ML-HSE06 predicts that KTlMgSnO4 (R3c) has an estimated bandgap of 3.83 eV. ML-HSE06 predicts that Zn2InPN4 (Pc) has an estimated bandgap of 3.01 eV.